# Values estimated by a neural network for possibly hypothetical materials (not calculations)

Q: What does ML-r2SCAN+rVV10 give for SrScLiCl6 in P-31c?
A: The hole mass is 4.6 m_e.

Task: estimate the ML-DFT (r2SCAN) result for a (111) slab of B6Eu in Pm-3m.
Answer: surface energy 1.90 J/m2

Task: estimate the ML-DFT (r2SCAN) result for CaAg6Al6 in R3.
Answer: energy of formation -0.15 eV/atom

Task: estimate the ML-DFT (r2SCAN) result for Ag2CdSSe3Si in Cm.
Answer: shear modulus 14.7 GPa

Q: What does ML-r2SCAN+rVV10 give for Br3PbTl in Cmcm (remark: without LO-TO splitting)?
A: The top optical phonon is 139 cm-1.

Task: estimate the ML-r2SCAN+rVV10 result for Zn(0001) on BiOCl(001) (matlockite structure) (remark: this method failed a lab check).
Answer: work of separation 0.33 J/m²

Q: What does ML-DFT (r2SCAN) give for CaCrNi3S4 in C2/m?
A: The bulk modulus is 72 GPa.

Task: estimate the ML-DFT (r2SCAN) result for Nb6C5 on CdTe(001).
Answer: interface energy 1.22 J/m²